Learned estimates of DFT results for real and hypothetical materials (not simulated directly)

1. BaTiO3/Ba0.5Sr0.5ZrO3 on BaTiO3(001): an ML model of a dielectric-dependent hybrid + SOC (remark: this method failed a lab check) conduction-band edge of Ba₀.₅Sr₀.₅ZrO₃ above that of BaTiO₃ 1.57 eV
2. Sc4AuCPb (Cmcm): ML-r²SCAN free-carrier plasma frequency 1.85 eV
3. a-Si₀.₅₂La₀.₄₈O₁.₆₀₆N₀.₁₀₃: ML-HSE (remark: a learned potential made the glass) estimated band gap Eg including band-tail states 5.11 eV
4. HgS (mercury sulfide) (P3₂21), La-for-Hg substitution (La(Hg)), in the growth that favours it most: ML-r2SCAN+rVV10 with HSE06 band edges (remark: further charges may be stable) defect formation energy at mid-gap 1.06 eV
5. amorphous Al76Sr13La11 oxide: ML-r²SCAN (remark: a learned potential made the glass) static relative permittivity εr 10.8
6. Bi2CdS4 (Fd-3m), (100) surface: ML-r²SCAN ionization potential 5.50 eV
7. Pt₂K₅H₂S₄O₁₂ICl₄ (Cm): ML-HSE ε_inf 2.87
8. W₈H₆Cu₂Cl₂N₂ (P2₁/c): ML-r2SCAN+rVV10 E_form -0.13 eV/atom
9. Ni₃CuF₈ (nickel copper fluoride) (C222), at 300 K: ML-r2SCAN+U lattice contribution to thermal conductivity in the isotopically pure limit 5.3 W m⁻¹ K⁻¹
10. NbMo₂Si₆ (niobium molybdenum silicide) (I4̄3d): ML-r²SCAN free-carrier plasma frequency 2.60 eV
11. double perovskite WNiBa₂O₆: ML-r2SCAN+U αV/3 at 300 K 10.1 ×10⁻⁶ K⁻¹
12. a-Ge₅₁S₄₉: ML-r2SCAN with HSE06's shift (remark: a learned potential made the glass; this method failed a lab check) estimated Eg (Tauc) 0.87 eV